# Surrogate-model predictions for known or invented materials

With ML-HSE, we obtain for Si0.68Al0.22Ta0.1O1.181N0.506 glass (remark: a learned potential made the glass) an estimated electronic band gap taking tail states into account of 3.86 eV.
With ML-r2SCAN+D3, we obtain for Ta9Ge10Te81 glass (remark: a learned potential made the glass) an estimated band gap excluding tail states of 0.96 eV.
Calculations on Ga14Si9Se77 glass with ML-r2SCAN+D3 (remark: a learned potential made the glass) yield an estimated band gap excluding tail states of 1.49 eV.
Calculations on (SiO2)0.82(MgO)0.11(SrO)0.07 glass with ML-HSE (remark: a learned potential made the glass) yield an estimated electronic band gap taking tail states into account of 5.60 eV.